# Estimates from a network trained on simulations

Calculations on ordered Sr₀.₅Ca₀.₅SeSi (P6₃/mmc) with ML-r2SCAN yield a Drude plasma frequency of 3.00 eV.
With ML-r2SCAN, we obtain for Sc₂SiCu (Fm-3m) a Drude plasma frequency of 3.72 eV.
With ML-r2SCAN, we obtain for VZnCu₂Ag₂Sn₂ (I-4m2) a Drude plasma frequency of 3.52 eV.
With ML-r2SCAN, we obtain for Cu₂RhAl₈ (P4/mmm) a Drude plasma frequency of 5.67 eV.